K$_5$Ho$_4$Si$_4$O$_{16}$F in No. 82
functional: ML-r2SCAN meta-GGA
maximum thickness-shear electromechanical coupling coefficient k²: 0.4 %

Ho$_6$MnSi$_2$S$_{14}$ in No. 143
functional: ML-r2SCAN and PBEsol+U
maximum thickness-shear electromechanical coupling coefficient k²: 21.6 %